Values estimated by a neural network for real and hypothetical materials

Formula; Theory; Remark; Interfacial cleavage energy [J/m2]
VSi2(0001) covered by In(101); ML-r2SCAN+rVV10; this method failed a lab check; 1.70
Ti-terminated Ti5Si3(10−11) covered by Ag(001); ML-r2SCAN+rVV10; this method failed a lab check; 2.49